Machine-learning estimates, not calculations

| Formula | Space group | System | Functional | Remark | Result |
|---|---|---|---|---|---|
| monoclinic HfO₂ | P2₁/c | Nb–Hf defect pair (Nb_Hf–Hf_O) | ML-hybrid DFT (HSE06) | shallow levels aren't counted | trap depth E_c − E_t (2+/+) 2.28 eV |
| A-type La₂O₃ | - | Cr–Mg defect pair (Crᵢ–Mg_La) | estimated hybrid DFT (HSE06) | shallow levels aren't counted | trap depth E_c − E_t (2-/3-) 0.02 eV |